Output of a DFT surrogate for possibly hypothetical materials (not calculations):

[ML-r2SCAN] GaPt3Sc3Zn [C2/m]: plasma frequency ωp = 3.24 eV
[ML-r2SCAN+rVV10] CoLi2Se6 [C2/m]: plasma frequency ωp = 2.31 eV